## LaMg11 in I41/amd, no. 141
ML-DFT-r2SCAN results
shear modulus: 28.9 GPa

## Na2CuP in Cmcm
ML-DFT-r2SCAN results
shear modulus: 22.9 GPa

## Er5Bi3 in I4/mcm
ML-r2SCAN+rVV10 results
shear modulus: 33.5 GPa

## CsNaHgSiSe4 in C2/c, no. 15
ML-r2SCAN+rVV10 results
shear modulus: 8.7 GPa

## TlAl7Pd8Sb8O48 in Cmm2, no. 35
ML-r2SCAN+U results
shear modulus: 114 GPa

## LiInCr4S8 in F-43m
ML-DFT-r2SCAN results
shear modulus: 36.4 GPa

## Ti4InSiC2 in P-6m2, no. 187
ML-DFT-r2SCAN results
shear modulus: 115 GPa

## ZrLu7Ga16 in C2/m, no. 12
ML-DFT-r2SCAN results
shear modulus: 54 GPa